Mo<sub>5</sub>Si<sub>3</sub> (pentamolybdenum trisilicide) (I4/mcm, tetragonal), neutral v<sub>Mo</sub> center, molybdenum chemical potential at its upper limit by ML-r2SCAN meta-GGA => formation energy 1.66 eV
RbZr2N3 (I4/mmm), neutral N vacancy, N-rich by ML-r2SCAN meta-GGA => formation energy 3.64 eV
Ag (silver) (C2/m, monoclinic), neutral v<sub>Ag</sub> center, silver chemical potential at its upper limit by ML-r2SCAN+rVV10 => formation energy 0.86 eV
Bi<sub>3</sub>In<sub>5</sub>S<sub>12</sub> (C2/m, monoclinic), neutral v<sub>Bi</sub> center, bismuth chemical potential at its upper limit by ML-r2SCAN+rVV10 => formation energy 3.17 eV
CuErSi<sub>2</sub> (Cmcm, orthorhombic), neutral v<sub>Si</sub> center, silicon chemical potential at its upper limit by ML-r2SCAN meta-GGA => formation energy 0.58 eV
OsTa<sub>2</sub>VW<sub>5</sub> (C2/m, monoclinic), neutral Va<sub>V</sub> center, vanadium chemical potential at its upper limit by ML-r2SCAN meta-GGA => formation energy 3.51 eV
BaSnPPdS6 (C2/m), neutral S vacancy, S-rich by ML-r2SCAN meta-GGA => formation energy 0.91 eV
Al<sub>2</sub>Ir<sub>2</sub>Pr (P4/nmm, tetragonal), neutral v<sub>Pr</sub> center, praseodymium chemical potential at its upper limit by ML-r2SCAN meta-GGA => formation energy 4.57 eV